Surrogate-model predictions

compound, space group, case, functional, result
bixbyite In2O3, -, Na interstitial as a nearest neighbour of Mo at a site normally held by In, surrogate HSE06, binding energy (attraction positive) for Mo_In(+3) + Na_i(+1) → Mo_In–Na_i(+4) -1.02 eV
Cu2O, Pn-3m, substitutional silver on the copper sublattice paired with magnesium replacing a copper atom, estimated HSE06, binding energy (positive if they attract) (Ag_Cu(0) + Mg_Cu(-1) → Ag_Cu–Mg_Cu(-1)) 0.11 eV
4H-SiC, P63mc, B_C-Mg_Si complex, ML-estimated HSE06, "complex binding energy, B_C(-1) + Mg_Si(-1) → B_C–Mg_Si(-2) 0.07 eV"
α-Al2O3, -, substitutional N on the O sublattice paired with W substituting for Al, surrogate HSE06, pair binding energy at total charge +3 0.36 eV
β-Ga2O3, C2/m, Be_i-Ga_i complex, ML-HSE06, binding energy for all-neutral constituents 0.72 eV
wurtzite AlN, -, O_N-Zr_Al complex, ML-HSE06, binding energy for E_F pinned at mid-gap -0.6 eV
2H-WSe2, P63/mmc, nearest-neighbour pair of one Cl atom in place of a host Se atom and In occupying one W site, surrogate HSE06, fixed-charge binding energy (q = -1) 1.42 eV
"SiGe, ordered as zinc blende (the real alloy is random)", -, B on Si's site next to Se on Si's site, ML-HSE06, binding energy (positive if they attract) (B_Si(-1) + Se_Si(+2) → B_Si–Se_Si(+1)) 0.54 eV